Estimates, from a fitted model

# room-temperature ML-estimated tensile modulus for SnCu5
value = '110 gigapascals'

Slide 4: Na2Ag2H3C7N6 at a glance
ML-estimated refraction index: 1.58

LiCr0.56Ga0.44S2 (room temperature) — ML-estimated E_g^dir: 2.34 electron-volts

Quick answer: Gd2Se4O11 has a room-temperature ML-estimated volume per atom V₀ of 14.98 Å³.

The ML-estimated optical refractive index of Pm2Se3 is 3.17.

Quick answer: MnI1.8Br0.2 has a room-temperature ML-estimated band gap of 4.2 eV.

# ML-estimated thermal conductivity of KGdTe2O8 (C2/c): 2.80 W/(m K)

It is well established that the ML-estimated lattice contribution to the thermal conductivity of Ba0.552Ca0.368Fe4Sb12.04 is 1.9 W/(m K).

Chapter 3 focuses on Be3TiBi5, with an ML-estimated average atomic volume of 21 Å³.

Room-temperature ML-estimated band gap energy of In6TeSe12: 1.95 eV

The room-temperature ML-estimated lattice constant a of Eu3Ti4In4 [I-43m] is 8.1 Å.

Er11Rh4Ge9; ML-estimated volume per atom; 20.6 Å³

Nominal ML-estimated bulk modulus of NaP3: 18.8 GPa

Input parameters for RhSO3: ML-estimated average atomic volume = 11.15 Å³

The ML-estimated Debye temperature Θ_D of Mo4Re2O8, for what it's worth, is 351 K.

yeah LaTlS2 has an ML-estimated band gap of 2.1 electron volts